Q: What does ML-r²SCAN+rVV10 with HSE06 band edges give for the Cu3Sn(021) (Pmmn)/ZnSb2O6(100) (P42/mnm) contact (remark: this method failed a lab check)?
A: The Schottky barrier to the conduction band is -0.25 eV.

Q: What does ML-HSE06 give for amorphous Si0.43Al0.37Sc0.2O1.247N0.312 (remark: a learned potential made the glass)?
A: The estimated band gap including tail states is 4.45 eV.

Task: estimate the ML-HSE06 + SOC result for GaSb/Zn0.6875Cd0.1875Mg0.125Se on Zn0.625Cd0.375Se(001) (remark: this method failed a lab check).
Answer: VBO (GaSb − Zn0.6875Cd0.1875Mg0.125Se) 1.89 eV

Q: What does ML-r²SCAN+rVV10 give for SSc2Se2 (0 1 1) (Fddd)?
A: The ionization energy is 5.94 eV.

Q: What does ML-HSE06 give for Cd2Nb2O7 (P-1)?
A: The estimated E_gap is 4.45 eV.

Q: What does ML-r²SCAN+rVV10 give for GaInS3TeZn (P2/m) (at 300 K)?
A: The isotopically pure lattice thermal conductivity is 5.4 W/m-K.

Q: What does ML-r²SCAN give for AlGa4Pd3Sr2 (P-4m2)?
A: The bulk modulus B_0 is 80 GPa.

Task: estimate the ML-r²SCAN result for Mn2RhPt (P4/nmm).
Answer: formation energy per atom -0.54 eV atom⁻¹

Task: estimate the ML-r²SCAN result for RaPtO2 (P42/mmc).
Answer: bulk modulus B_0 105 GPa

Task: estimate the ML-HSE06 result for Hg3MgTe4 (I-42m).
Answer: estimated E_gap 0.76 eV

Q: What does ML-HSE06 give for B3C3CsN3 (C2/c)?
A: The estimated E_gap is 0.29 eV.

Q: What does ML-r²SCAN give for B6Ca4Mo2Nb6Os (C2)?
A: The formation energy per atom is -0.32 eV atom⁻¹.